compound & symmetry & functional & result \\
\hline
Ca2Ir3AgGe4 & P-4m2 & ML-r2SCAN meta-GGA & net magnetization 0.025 T \\
K2SeS2 & P21/c & ML-r²SCAN+rVV10 and r²SCAN & binding energy E_pol of a hole polaron 85 meV \\